Estimates only: a machine-learned model predicted what each named method would give, and no value below is a calculation or measurement. Some random noise has been added.

ML-HSE06 puts the binding energy (neutral pair relative to its separate neutral parts, positive if bound) for a single Ca atom replacing Hf paired with As on the O sublattice at nearest-neighbour distance in monoclinic HfO2 at about 2.4 eV.
As for the N4V complex in germanium with an interstitial Zn atom attached, the sequential binding energy (energy with which the preformed neutral cluster holds one further neutral interstitial) with ML-HSE06 comes out at 2.0 eV.
If you need the bulk-to-interface segregation energy for Cr at an interstitial site at the Y/Ge(111) interface (remark: an idealized interface), ML-r2SCAN gives -3.1 eV.
Note that the ML-r2SCAN energy of segregation (dopant at the optimal interface site minus dopant in the semiconductor) for Bi substituting for Ge at the interface between Ti3Ir and Ge(111) (remark: an idealized interface) is -1.1 eV.
